Properties predicted by machine learning for materials that may not exist (not simulated directly).

[ML-DFT (r2SCAN)] hexagonal Fe₉V₆Al₆Mn (P6₃/mmc): daylight through a 10 nm film = 15 %
[ML-DFT (r2SCAN)] hexagonal Ti₁₆B₃₁C (P6̄m2): daylight through a 10 nm film = 21 %
[ML-DFT (r2SCAN)] orthorhombic Hf₂As₃Co (Pbca): daylight through a 10 nm film = 27 %
[ML-DFT (r2SCAN)] LaRhAg (Imma): daylight through a 10 nm film = 22 %
[ML-DFT (r2SCAN)] orthorhombic MgBIn₂ (Fmmm): daylight through a 10 nm film = 15 %
[ML-DFT (r2SCAN)] cubic PtAgCaSr (Fm3̄m): daylight through a 10 nm film = 30 %
[ML-DFT (r2SCAN)] monoclinic Ga₂Ni₄Cu₂Ba (C2/m): daylight through a 10 nm film = 29 %
[ML-DFT (r2SCAN)] orthorhombic Zn₃Ni₂Sr (Cmcm): daylight through a 10 nm film = 35 %
[ML-DFT (r2SCAN)] tetragonal ordered Hf₂.₅Zr₀.₅Zn₂ (P4/mmm): daylight through a 10 nm film = 20 %
[ML-r2SCAN+rVV10] RhBe4Te7 (Amm2): daylight through a 10 nm film = 48 %
[ML-DFT (r2SCAN)] La3IrPd2Co3 (P-62m): daylight through a 10 nm film = 22 %
[ML-DFT (r2SCAN)] tetragonal Pb₄Pt₃PdLa₂ (P4̄m2): daylight through a 10 nm film = 33 %
[ML-DFT (r2SCAN)] tetragonal Co₂Ga₄Pr₄Ge₂C₃ (I4/mmm): daylight through a 10 nm film = 27 %
[ML-DFT (r2SCAN)] Sr3Mg7Rh4 (C2/m): daylight through a 10 nm film = 29 %
[ML-DFT (r2SCAN)] tetragonal Pd₉Ag₂Y (P4/mmm): daylight through a 10 nm film = 28 %
[ML-DFT (r2SCAN)] tetragonal Ga₃Ni₄MgLa₂ (P4̄m2): daylight through a 10 nm film = 28 %